Estimated by a model fitted to DFT

Q: What does ML-r2SCAN+rVV10 give for tetragonal SnO2 (101)/tetragonal KAgO (101)?
A: The ideal work of separation (W_sep) is 0.91 J m⁻².

Q: What does ML-r2SCAN+rVV10 give for the AgMg (110)/Mo2N (001) (anti-anatase structure) interface (remark: this method has passed no lab check, and failed one on pairs that react)?
A: The separation work is 2.23 J m⁻².

Task: estimate the ML-r2SCAN+rVV10 result for monoclinic Cu2GeSe3 (010)/half-Heusler LiZnP (110).
Answer: ideal work of separation (W_sep) 1.4 J m⁻²

Q: What does ML-r2SCAN+rVV10 give for C15 ScNi2 (111)/hexagonal Co (10-11)?
A: The ideal work of separation (W_sep) is 4.06 J m⁻².

Q: What does ML-r2SCAN+rVV10 give for Fm-3m ScAs(100) on I41/amd Sn(100)?
A: The ideal work of separation (W_sep) is 0.88 J m⁻².

Task: estimate the ML-r2SCAN+rVV10 result for the TiN (001)/TiAl-terminated Ti3AlC (111) (antiperovskite structure) interface (remark: this method has passed no lab check, and failed one on pairs that react).
Answer: separation work 2.69 J m⁻²

Q: What does ML-r2SCAN+rVV10 give for P63/mmc AlTi4N3(0001) on R-3m RbLuS2(0001) (remark: this method failed a lab check: work of separation)?
A: The ideal work of separation (W_sep) is 0.38 J m⁻².

Q: What does ML-r2SCAN+rVV10 give for Au(001) on Hf-ended SrHfO3(010) (orthorhombic perovskite structure) (remark: this method failed a lab check: a work of adhesion's change between two substrates)?
A: The separation work is 1.06 J m⁻².

Task: estimate the ML-r2SCAN+rVV10 result for rhombohedral PdCoO2 (01-12)/half-Heusler ZrCoBi (110) (remark: this method failed a lab check: work of separation).
Answer: ideal work of separation (W_sep) 2.8 J m⁻²

Q: What does ML-r2SCAN+rVV10 give for C49 ZrSi2 (001)/TaN (10-11) (P-62m)?
A: The ideal work of separation (W_sep) is 2.84 J m⁻².

Q: What does ML-r2SCAN+rVV10 give for tetragonal Zr2Si (101)/cubic TiC (100)?
A: The ideal work of separation (W_sep) is 2.49 J m⁻².

Task: estimate the ML-r2SCAN+rVV10 result for the Pd (001)/Ni2B (112) (CuAl2 structure) interface (remark: this method has passed no lab check, and failed one on pairs that react).
Answer: separation work 3.88 J m⁻²

Q: What does ML-r2SCAN+rVV10 give for Imm2 Cu2GeTe3(010) on R-3m Ti8C5(01-15)?
A: The ideal work of separation (W_sep) is 2.07 J m⁻².

Task: estimate the ML-r2SCAN+rVV10 result for rhombohedral Bi2Se3 (0001)/β-YSF (0001).
Answer: ideal work of separation (W_sep) 0.28 J m⁻²

Q: What does ML-r2SCAN+rVV10 give for trigonal Ta2C (01-11)/rhombohedral KLaO2 (0001) (remark: this method failed a lab check: work of separation)?
A: The ideal work of separation (W_sep) is 0.44 J m⁻².

Task: estimate the ML-r2SCAN+rVV10 result for tetragonal MnIr (110)/monoclinic NbTe2 (10-1).
Answer: ideal work of separation (W_sep) 1.85 J m⁻²